Estimates for ideal, clean interfaces

{"compound": "film of rhombohedral Ni3C(10-14) on tetragonal Pb2ZrTiO6(100) [perovskite (110)]", "method": "ML-predicted r²SCAN+rVV10", "remark": "this method failed a lab check: work of separation", "work of separation [J/m²]": 2.02}
{"compound": "film of cubic CoAl(110) on β-ZrMo2O8(001)", "method": "ML-predicted r²SCAN+rVV10", "remark": "this method failed a lab check: work of separation", "work of separation [J/m²]": 1.42}
{"compound": "film of cubic GeTe(100) on monoclinic MgWO4(010)", "method": "ML-predicted r²SCAN+rVV10", "work of separation [J/m²]": 0.28}
{"compound": "film of cubic KTaO3(110) on orthorhombic RuAs2(001)", "method": "ML-predicted r²SCAN+rVV10", "work of separation [J/m²]": 1.06}
{"compound": "film of hexagonal MgTe(10-10) on cubic AlP(111)A", "method": "ML-predicted r²SCAN+rVV10", "work of separation [J/m²]": 0.63}
{"compound": "Pm-3m ScAl3(100) on Fm-3m Au(100)", "method": "ML-predicted r²SCAN+rVV10", "work of separation [J/m²]": 3.46}
{"compound": "film of cubic TiN(100) on defect chalcopyrite ZnIn2Se4(100)", "method": "ML-predicted r²SCAN+rVV10", "remark": "this method failed a lab check: work of separation", "work of separation [J/m²]": 0.62}
{"compound": "Mo(110) in contact with ZnTiO3(0001) (ilmenite structure)", "method": "ML-predicted r²SCAN+rVV10", "remark": "this method failed a lab check: a work of adhesion's change between two substrates", "work of separation [J/m²]": 1.6}
{"compound": "film of L10 MnPt(110) on fcc Rh(100)", "method": "ML-predicted r²SCAN+rVV10", "work of separation [J/m²]": 4.55}
{"compound": "Fm-3m CoSi2(111) on P63/mmc ZrNi3(10-10)", "method": "ML-predicted r²SCAN+rVV10", "work of separation [J/m²]": 4.19}
{"compound": "film of hcp Lu(0001) on tetragonal TiAlN2(001) [rock salt (100)]", "method": "ML-predicted r²SCAN+rVV10", "work of separation [J/m²]": 2.62}
{"compound": "I4/mmm VNi3(101) on P63/mmc GaS(0001)", "method": "ML-predicted r²SCAN+rVV10", "remark": "this method failed a lab check: work of separation", "work of separation [J/m²]": 1.57}
{"compound": "film of C40 NbGe2(0001) on hexagonal Nb2GaC(0001)", "method": "ML-predicted r²SCAN+rVV10", "work of separation [J/m²]": 4.63}
{"compound": "film of bcc Ta(100) on rhombohedral MgPSe3(0001)", "method": "ML-predicted r²SCAN+rVV10", "remark": "this method failed a lab check: work of separation", "work of separation [J/m²]": 3.6}
{"compound": "film of orthorhombic Cs2S3(010) on rhombohedral NaYS2(10-14)", "method": "ML-predicted r²SCAN+rVV10", "work of separation [J/m²]": 0.52}
{"compound": "Pm-3m RbGeI3(100) on R-3m LaCuO2(01-12)", "method": "ML-predicted r²SCAN+rVV10", "work of separation [J/m²]": 0.43}
{"compound": "film of L12 ThRh3(100) on fcc Ag(110)", "method": "ML-predicted r²SCAN+rVV10", "work of separation [J/m²]": 2.52}
{"compound": "Pna21 ZnSiN2(010) on Cmcm Ca3VN3(100)", "method": "ML-predicted r²SCAN+rVV10", "work of separation [J/m²]": 1.75}
{"compound": "I41md NbAs(101) on P-421m BaS3(100)", "method": "ML-predicted r²SCAN+rVV10", "remark": "this method failed a lab check: work of separation", "work of separation [J/m²]": 2.27}
{"compound": "P63/mmc Dy(10-10) on P4/mbm Hf3Ge2(100)", "method": "ML-predicted r²SCAN+rVV10", "work of separation [J/m²]": 2.77}
{"compound": "film of hexagonal Mg(0001) on hexagonal TaSi2(10-10)", "method": "ML-predicted r²SCAN+rVV10", "work of separation [J/m²]": 1.97}
{"compound": "film of rhombohedral Al2O3(0001) on ε-ZnO2H2(010)", "method": "ML-predicted r²SCAN+rVV10", "work of separation [J/m²]": 1.93}
{"compound": "film of monoclinic Pd5B2(100) on orthorhombic KO(111)", "method": "ML-predicted r²SCAN+rVV10", "remark": "this method failed a lab check: work of separation", "work of separation [J/m²]": 0.76}
{"compound": "P63/mmc Ta2GaC(0001) on R-3c LaAlO3(0001)", "method": "ML-predicted r²SCAN+rVV10", "remark": "this method failed a lab check: work of separation", "work of separation [J/m²]": 1.26}